Learned estimates of DFT results for materials that may not exist (not calculations)

[ML-r²SCAN+rVV10 with HSE06 band edges] 1L-α-In2Se3 (octahedral In down)/As (0001) (remark: this method failed a lab check): electron barrier = -0.32 eV
[ML-r²SCAN] Hf1 Rh5 Zn4 [C2/m, no. 12]: energy of formation = -0.61 eV/atom
[ML-r²SCAN] double perovskite Ba2YReO6: bulk modulus = 154 GPa
[ML-r²SCAN+rVV10] glassy 40Y2O3–43ZrO2–8.1Lu2O3–8.9TiO2 (mol%) (remark: a learned potential made the glass): Young's modulus = 122 GPa
[ML-HSE] Ba1 O9 Ta1 U2 V2 [Imma, no. 74]: predicted band gap = 1.20 eV
[ML-r²SCAN] Fe1 K3 Se3 [P21/c, no. 14] (remark: without LO-TO splitting): top optical phonon = 281 cm-1
[ML-r²SCAN] glassy Si0.5Al0.5O0.875N0.583 (remark: a learned potential made the glass): formation energy = -2.20 eV/atom
[ML-r²SCAN+rVV10 with HSE06 band edges] rhombohedral NdAlO3 (10-14) grown on rhombohedral Y6WO12 (10-11), lattice match 2 (remark: 4f levels left out): valence offset (film less substrate) = 0.05 eV